Output of a DFT surrogate:

crystal, symmetry, case, theory, remark, result
CaHf(AlO3)2, #148, -, ML-PBE0, -, static dielectric constant 12.0
InAs/Cd0.9375Mg0.0625Se0.8125Te0.1875 interface (substrate: GaSb(110)), -, -, ML-HSE06 + spin-orbit coupling, this method failed a lab check, Ev(InAs) - Ev(Cd0.9375Mg0.0625Se0.8125Te0.1875) 0.59 eV
β-Al0.75In0.5Ga0.75O3/β-Ga2O3 interface (substrate: β-Al0.75Ga1.25O3(010)), -, -, an ML model of a dielectric-dependent hybrid + spin-orbit coupling, this method failed a lab check, Ev(β-Al0.75In0.5Ga0.75O3) - Ev(β-Ga2O3) 0.12 eV
Ca2Rh3Si, P63/mmc, -, ML-r2SCAN, -, shear modulus 52 GPa
Pd8Mg5B4, #65, (010) surface, ML-r2SCAN, -, surface formation energy 1.30 J/m^2
RbH, Fm-3m, -, ML-r²SCAN+rVV10, without LO-TO splitting, ω_max(Γ) 427 cm⁻¹
Ba3Hf2TaO9, #164, -, ML-r²SCAN+U, -, shear modulus 102 GPa
Ti2VRhAg2Al2, #115, -, ML-r2SCAN, -, predicted band-gap energy 0.00 eV
"crystalline HfTiN2 on an amorphous ZrO2 substrate, interfacial oxygen 2 nm⁻²", -, -, ML-r2SCAN, a learned potential made the glass, unrelaxed W_sep 4.27 J/m^2
ordered Hf0.75Zr0.25O2, #121, native Zr interstitial, ML-r²SCAN with HSE06 band edges, further charges may be stable, (+1/0) thermodynamic transition level above the valence band edge 4.49 eV
La4SnSiTe2, P2/m, -, ML-r²SCAN+rVV10, -, predicted band-gap energy 0.00 eV
SrInGeP, #129, -, ML-r2SCAN, -, shear modulus 26.0 GPa
Hf3InN, #221, (310) surface, ML-r2SCAN, -, surface formation energy 1.69 J/m^2
Zr3W2O12, #148, (01-12) surface, ML-r2SCAN, -, IP 8.10 eV
Zr2LiGe2, #55, -, ML-r2SCAN, -, predicted band-gap energy 0.00 eV
a-Ge-Al-Zr-La-O (cation ratio Ge:Al:Zr:La = 41:31:16:12), -, -, ML-r²SCAN with HSE06's shift, a learned potential made the glass; this method failed a lab check, predicted Tauc gap energy ET 5.24 eV
Y2Ru3Al, R-3m, -, ML-r2SCAN, -, shear modulus 45.1 GPa
SrIn2C2, P-3m1, temperature: 300, ML-r2SCAN, -, "κL (avg., isotopically pure, 300 K, r2SCAN-BTE) 12.3 W m-1 K-1"
CsRbCo3S2O2, #36, -, "ML-r²SCAN, with HSE06's ε∞", -, static dielectric constant 8.4
cubic Ir (111) deposited on orthorhombic Cu2SnTe3 (121), -, -, ML-r²SCAN+rVV10, this method failed a lab check, work of interfacial separation 2.26 J/m^2
Ta3B8, #69, -, ML-PBEsol, -, predicted band-gap energy 0.00 eV
Zr-ended orthorhombic perovskite-structured SrZrO3 (010)/Al (001) interface, -, -, ML-r²SCAN+rVV10 with HSE06 band edges, -, electron injection barrier 1.26 eV
RbK2YV2O8, #164, -, ML-HSE06, -, high-frequency relative permittivity 3.01
Sc2GeSe4, #227, P on the Se site, "an ML model of the study of a defect (r²SCAN+rVV10, against HSE06's band edges)", further charges may be stable, defect formation enthalpy at mid-gap EF under the growth conditions most favourable to the defect 0.78 eV